Task: estimate the ML-r2SCAN+U result for rhombohedral Pb16Sc7LuY8S48 [R3].
Answer: electron effective mass in the ab plane 2.71 m_0

Task: estimate the ML-DFT-r2SCAN result for trigonal Sn3Pd2 [P-3m1].
Answer: vibrational Helmholtz energy A_vib at 100 K 12.9 meV per atom

Q: What does ML-r2SCAN+U give for orthorhombic UAcCe2O8 [Pmmm]?
A: The maximum magnetic moment on an individual atom is 0.79 μB.

Task: estimate the ML-DFT-r2SCAN result for orthorhombic AlGa2Sc2 [Fdd2].
Answer: minimum unscreened plasma energy over polarizations 2.85 eV